Surrogate-model predictions for known or invented materials (not simulated directly):

Q: What does ML-r²SCAN give for YRhSn2 (space group Cmcm)?
A: The elastic constant (C44) is 42.6 GPa.